Rough figures, taken from calculations and perturbed at random

When Mg at a site normally held by Hf in the first coordination shell of C on the O sublattice in Hf0.5Zr0.5O2 in hafnia's polar orthorhombic form, with Hf and Zr in alternate (001) planes is calculated with approximate HSE06, the binding energy for C_O(+1) + Mg_Hf(-2) → C_O–Mg_Hf(-1) is 1.11 eV.
When the N_i-N_i pair in wurtzite GaN (space group P63mc) is calculated with approximate HSE06, the binding energy when E_F lies at the conduction band's bottom is 0.16 eV.